Estimates, from a fitted model

Table. ML-estimated band gap energy [eV].
Cu2Gd0.75Ga0.25AlSe4 1.99
K0.45Rb0.05GePb1.75S4 2.08
Nd3B(SO)3 2.55
LiRh7O11 1.33
Cs4Ti2ZnCl14 2.44
Li2InS3 3.40
Li0.91Cu1.09ZnSnS4 1.78
H2Cd2S3 2.99
Ba2Dy2Mn2Fe2O11 1.46
Eu2OI1.92Cl0.08 1.99
InCu0.6Mn0.4PO5 2.69
EuNbO6Zn2 3.07
SrFe2S3 [#63] 0.19
As0.87Sn0.13 0.66
Bi2Te1.13Se1.87 0.24
La2Mo(PbO2)6 2.80